Neural-network predictions.

Formula & Functional & Remark & Electron barrier height [eV] \\
\hline
monolayer Bi2Te3 on Sn(100) & ML-r2SCAN+rVV10 with HSE06 band edges & this method failed a lab check & -0.65 \\
single-layer SnSe2 supported on Au (111) & ML-r2SCAN+rVV10 with HSE06 band edges & this method failed a lab check & 0.04 \\
single-layer PtSe2 supported on Al (100) & ML-r2SCAN+rVV10 with HSE06 band edges & this method failed a lab check & 0.94 \\
monolayer Sb2Te3 on Td-MoTe2 & ML-r2SCAN+rVV10 with HSE06 band edges & this method failed a lab check & 0.32 \\
single-layer MoTe2 supported on PtTe & ML-r2SCAN+rVV10 with HSE06 band edges & this method failed a lab check & 0.96 \\
single-layer GaSe supported on Bi (0001) & ML-r2SCAN+rVV10 with HSE06 band edges & this method failed a lab check & 0.64 \\
single-layer SnSe2 supported on Ta (111) & ML-r2SCAN+rVV10 with HSE06 band edges & this method failed a lab check & 0.37 \\
single-layer α-In2Se3 (tetrahedral In down) supported on NiTe2 & ML-r2SCAN+rVV10 with HSE06 band edges & this method failed a lab check & 0.60 \\
monolayer PtSe2 on Pd(111) & ML-r2SCAN+rVV10 with HSE06 band edges & this method failed a lab check & 1.15 \\
monolayer Sb2Te3 on Ru(10-10) & ML-r2SCAN+rVV10 with HSE06 band edges & this method failed a lab check & -0.13 \\
single-layer Sb2Te3 supported on PtTe & ML-r2SCAN+rVV10 with HSE06 band edges & this method failed a lab check & 0.24 \\
single-layer WSSe (S side down) supported on IrTe2 & ML-r2SCAN+rVV10 with HSE06 band edges & this method failed a lab check & 0.85 \\
single-layer MoS2 supported on Mo (100) & ML-r2SCAN+rVV10 with HSE06 band edges & this method failed a lab check & 0.79 \\
single-layer HfSe2 supported on Sc (0001) & ML-r2SCAN+rVV10 with HSE06 band edges & this method failed a lab check & 0.16 \\
single-layer Bi2Te3 supported on AuIn2 (111) & ML-r2SCAN+rVV10 with HSE06 band edges & this method failed a lab check & -0.75 \\
single-layer antimonene supported on Hf (0001) & ML-r2SCAN+rVV10 with HSE06 band edges & this method failed a lab check & 0.81 \\